Estimates, from a fitted model

# ML-estimated total thermal conductivity [W m⁻¹ K⁻¹]; ML-estimated melting point [kelvin]; ML-estimated isotropic shear modulus [GPa]
KLi5Te3, 2.5 1204 15.9
Sc1.07Yb0.93Si2O7 (C2/m), 5.2 2170 70
NdSb0.6Te1.4, 9 1697 30.5
LiInSi, 8 974 41.8
Na2Sm2Sb2Te7, 0.57 1067 14.5
Fe2SiO5 (C2/c), 7.8 1644 75
Na0.8Ag0.2Br, 0.74 750 9.8
Cu1.93Zn0.98Si1.03S0.6Se3.4, 1.4 1256 29.6